Surrogate-model predictions

| Formula | Symmetry | System | Functional | Migration barrier [eV] |
|---|---|---|---|---|
| bixbyite In2O3 | - | diffusion of interstitial W, q=+6 | ML-predicted HSE06 | 1.72 |
| cuprite Cu2O | - | diffusion of interstitial N, q=+3 | estimated r2SCAN | 0.76 |
| 3C-SiC | - | C-vacancy-assisted migration of C-site H, q=+1 | estimated r2SCAN | 3.01 |
| β-Ga2O3 | - | diffusion of interstitial N, q=0 | estimated r2SCAN | 1.23 |
| Cu | Fm-3m | S migration by the vacancy mechanism, fcc, on Cu's site, paired with a vacancy of Cu | ML-estimated r2SCAN | 0.69 |
| InP | F-43m | Mo migration by the interstitial mechanism, zinc-blende, charge +2 | ML-estimated HSE06 | 1.35 |
| zincblende BAs | - | B-vacancy-assisted migration of B-site Ti, q=-2 | ML-estimated r2SCAN | 3.65 |
| polar orthorhombic HfO2 | - | diffusion of interstitial Se, q=+4 | ML-r2SCAN | 2.08 |
| GeO2 | P3121 | Co migration by the interstitial mechanism, α-quartz, charge +1 | ML-predicted r2SCAN | 0.35 |
| ZnSe | - | Zn-vacancy-assisted migration of Zn-site Cu, q=-2 | estimated r2SCAN | 1.3 |
| ZnO | - | O-vacancy-assisted migration of O-site C, q=-2 | ML-predicted r2SCAN | 2.76 |
| Si | - | diffusion of interstitial Cr, q=0 | surrogate r2SCAN | 0.95 |
| C | Fd-3m | Au migration by the vacancy mechanism, diamond-cubic, on C's site, paired with a vacancy of C, charge -1 | estimated r2SCAN | 9.51 |
| tetragonal SnO | - | diffusion of interstitial Mo, q=+2 | surrogate r2SCAN | 1.07 |
| fluorite-type CaF2 | - | F-vacancy-assisted migration of F-site N, q=+1 | ML-predicted r2SCAN | 1.29 |
| bulk 2H-MoS2 | - | diffusion of interstitial O, q=-2 | ML-r2SCAN | 1.61 |
| ZnTe | - | diffusion of interstitial He, q=0 | estimated r2SCAN | 0.66 |
| zircon-type ZrSiO4 | - | diffusion of interstitial Ta, q=+2 | ML-HSE06 | 0.55 |
| MgO | - | O-vacancy-assisted migration of O-site Cl, q=+1 | surrogate r2SCAN | 4.73 |
| fluorite-type CoSi2 | - | Si-vacancy-assisted migration of Si-site Pt | ML-r2SCAN | 2.07 |
| ordered zincblende Si0.5Ge0.5 | - | diffusion of interstitial Cr, q=+3 | surrogate r2SCAN | 1.17 |
| Rh | - | diffusion of interstitial He | ML-predicted r2SCAN | 0.3 |
| bixbyite Y2O3 | - | Y-vacancy-assisted migration of Y-site Cd, q=-4 | surrogate r2SCAN | 2.39 |
| ZrN | Fm-3m | As migration by the vacancy mechanism, rock-salt, on N's site, paired with a vacancy of N | ML-estimated r2SCAN | 3.71 |